{"formula": "monoclinic K6Si2O7", "sg": "P21/c", "case": "indium incorporated on the silicon sublattice", "xc": "ML-HSE06", "remark": "further charges may be stable", "(0/-1) thermodynamic transition level above the valence band edge [eV]": 1.8}
{"formula": "MgCr2HfS6", "sg": "R3", "case": "S vacancy", "xc": "ML-HSE06", "remark": "further charges may be stable", "(+1/0) thermodynamic transition level above the valence band edge [eV]": 1.5}
{"formula": "tetragonal Mg2RhVO6", "sg": "I4/m", "xc": "ML-r2SCAN+U", "remark": "without LO-TO splitting", "highest phonon wavenumber at q = 0 (without LO–TO splitting) [cm^-1]": 782}
{"formula": "melt-quenched amorphous 60ZrO2-40HfO2 (mol%)", "xc": "ML-r²SCAN", "remark": "a learned potential made the glass", "static k value": 22}
{"formula": "melt-quenched amorphous 26.6Ta2O5–38TiO2–35.4PbO (mol%)", "xc": "ML-r2SCAN+rVV10", "remark": "a learned potential made the glass", "formation energy [eV atom⁻¹]": -2.8}
{"formula": "tetragonal Ag2CdCl4", "sg": "I-42m", "xc": "ML-r2SCAN+rVV10", "effective mass of electrons [m₀]": 0.4}
{"formula": "hexagonal Ru", "sg": "P63/mmc", "case": "dilute-limit Au incorporation", "xc": "ML-r²SCAN", "heat of solution with respect to the pure elemental solute [eV]": 1.5}
{"formula": "NaKSnMoN4", "sg": "I-4", "xc": "ML-r2SCAN+rVV10", "G [GPa]": 32}
{"formula": "tetragonal Ba2SnAs4", "sg": "I-42d", "xc": "ML-r²SCAN", "high-frequency dielectric constant ε∞ (r2SCAN)": 11}
{"formula": "monoclinic AgNbO4", "sg": "P21/m", "xc": "ML-HSE06", "ion-clamped dielectric constant": 6.6}
{"formula": "Ru(0001) on N-ended Ta2N(0001) (ε-Fe2N structure)", "xc": "ML-r2SCAN+rVV10", "remark": "this method failed a lab check", "work of separation [J/m^2]": 3.1}
{"formula": "orthorhombic Y2TiO5", "sg": "Pnma", "case": "(001) face", "xc": "ML-r²SCAN", "ionisation energy [eV]": 6.0}
{"formula": "hexagonal Cs3PF8", "sg": "P63mc", "xc": "ML-HSE06", "estimated band gap [eV]": 6.0}
{"formula": "orthorhombic Ca2OBr2", "sg": "Ibam", "xc": "ML-r2SCAN+rVV10", "hole effective mass mh* [m₀]": 2.2}
{"formula": "Ba4B2SeN4", "sg": "Cmce", "xc": "ML-r²SCAN", "remark": "without LO-TO splitting", "highest phonon wavenumber at q = 0 (without LO–TO splitting) [cm^-1]": 1763}
{"formula": "rhombohedral Nb6Ti7", "sg": "R-3m", "xc": "ML-r²SCAN", "intrinsic resistivity at 300 K [uOhm cm]": 151}
{"formula": "orthorhombic Ca6HgBiBS5", "sg": "Cmcm", "xc": "ML-r2SCAN+rVV10", "estimated band gap [eV]": 0.2}
{"formula": "WSc2", "sg": "R-3m", "case": "(10-14) surface", "xc": "ML-r²SCAN", "E_ads of NH3 (r2SCAN) [eV]": -1.2}
{"formula": "rhombohedral HgCdSe2", "sg": "R3m", "case": "(11-20) face, from the bulk band edges", "xc": "ML-HSE06", "ionisation energy [eV]": 5.9}
{"formula": "orthorhombic CsBa2UO5", "sg": "Immm", "xc": "ML-r2SCAN+U", "effective mass of electrons [m₀]": 1.5}
{"formula": "monoclinic Hf16Mn2GaCo14Ge7", "sg": "C2/m", "case": "(20-1) face", "xc": "ML-r²SCAN", "surface formation energy [J/m^2]": 2.2}
{"formula": "tetragonal AgZn2AlS4", "sg": "I-42m", "case": "erbium incorporated on the sulfur sublattice", "xc": "ML-r2SCAN with HSE06 band edges", "remark": "further charges may be stable; 4f levels left out", "(0/-1) thermodynamic transition level above the valence band edge [eV]": 2.5}
{"formula": "Ge/Ge0.21875Si0.78125, pseudomorphic on Ge(001)", "xc": "ML-HSE06 with spin–orbit coupling", "remark": "this method failed a lab check", "valence-band offset (Ge minus Si0.78125Ge0.21875) [eV]": 0.4}
{"formula": "orthorhombic Cs3Rb3Tl4I14", "sg": "Cmmm", "case": "(130) face", "xc": "ML-r2SCAN+D4", "surface formation energy [J/m^2]": 0.2}